Predictions of a model fitted to DFT for materials that may not exist (not calculations):

When Ta3Bi3PbO13 (Pnma, orthorhombic) is calculated with ML-DFT-r2SCAN, the shear modulus is 66 GPa.
When Zn2Ge3Ta2O13 (P-1, triclinic) is calculated with ML-DFT-HSE06, the ε∞ is 3.93.
We ran ML-DFT-r2SCAN on FeScTaO5(0 1 0) (Pmm2, orthorhombic) and found that its ionization energy is 4.28 eV.
When BaRh3GeB (Cmcm, orthorhombic) is calculated with ML-DFT-r2SCAN, the heat of formation is -0.58 eV atom⁻¹.
When Ba2Nb8Zn4AgC3 (P63/mmc, hexagonal) is calculated with ML-DFT-r2SCAN, the direction-averaged coefficient of linear thermal expansion (CLTE) at room temperature is 9.1 ×10⁻⁶ K⁻¹.
When Sc2Rh(1 0 1) (Pnma, orthorhombic) is calculated with ML-DFT-r2SCAN, the workfunction is 3.31 eV.
We ran ML-DFT-HSE06 on O vacancy in NaBiSiO5 (Pnma) (remark: further charges may be stable) and found that its (0/1-) thermodynamic transition level above the valence band edge is 2.28 eV.
When Y and Sc on each other's sites in YScAg (I4/mmm, tetragonal) (charge: 0) is calculated with ML-DFT-r2SCAN, the site-exchange energy for two neighboring atoms is 0.21 eV.
We ran ML-r2SCAN+rVV10 on Sc and Ga on each other's sites in GaScSb2 (R3m) (charge: 0) and found that its site-exchange energy for two neighboring atoms is 1.82 eV.
When Y2Ni2Ag3 (Cmmm) is calculated with ML-DFT-r2SCAN, the ρ(300 K) is 15.7 μΩ·cm.
We ran ML-DFT-r2SCAN on (Nb2O5)0.342(ZrO2)0.456(TiO2)0.201 glass (remark: a learned potential made the glass) and found that its total dielectric constant (electronic + ionic) is 24.0.
When the neutral Ru vacancy in Ta3Ru8Ge5 (P4/mmm, tetragonal) (Ru-rich) is calculated with ML-DFT-r2SCAN, the formation energy is 0.39 eV.
We ran ML-r2SCAN+U on the neutral O vacancy in CeTa3O9 (R3m, rhombohedral) (O-rich) and found that its formation energy is 6.01 eV.
We ran an ML model of the study of a defect (r2SCAN+rVV10, against HSE06's band edges, with one trapped carrier's self-interaction removed) on F on Se's site in Mg2Cd3Se5 (I-4m2) (remark: further charges may be stable) and found that its E_f(defect) at EF = (EV + EC)/2 for the most favorable chemical potentials is 1.19 eV.
When Pr6Al7TeIr12 (P4/mmm, tetragonal) is calculated with ML-DFT-r2SCAN, the shear modulus is 68 GPa.
We ran ML-DFT-r2SCAN on the (101) surface of NbCoZn2 (Pnma) and found that its workfunction is 4.37 eV.
We ran ML-r2SCAN+rVV10 with HSE06 band edges on the Pt3Sn(111)/CaWO4(001) (scheelite structure) interface and found that its ΦBn is 1.61 eV.
We ran ML-DFT-r2SCAN on W5Re2C7(1 1 1) (Aea2, orthorhombic) and found that its γ_surf is 3.58 J/m2.
When Ti5Ge3 in contact with diamond(111) is calculated with ML-DFT-r2SCAN, the interface energy per unit area is 2.99 J/m2.
We ran ML-r2SCAN+rVV10 with HSE06 band edges on Co(0001) on CaF2(111) (fluorite structure) and found that its ΦBn is 3.79 eV.
When the (1 0 0) surface of BaMnF(BF3) (Pnma, orthorhombic) (from the bulk band edges) is calculated with ML-DFT-HSE06, the ionization energy is 4.82 eV.
When amorphous Ti59Nb41 oxide is calculated with ML-DFT-r2SCAN (remark: a learned potential made the glass), the total dielectric constant (electronic + ionic) is 28.7.
When Cu5Cd2In5 (C2/m, monoclinic) is calculated with ML-DFT-r2SCAN, the ρ(300 K) is 8.5 μΩ·cm.
When Cu2CdSnTe4(101) (I-42m) on a CaF2(110) (Fm-3m) substrate is calculated with ML-r2SCAN+rVV10 (remark: this method failed a lab check), the work of separation W_sep is 0.31 J/m2.